HfIn2GeTe6 (C2, monoclinic) by ML-r2SCAN+rVV10 -> zero-point energy correction 18.6 meV/atom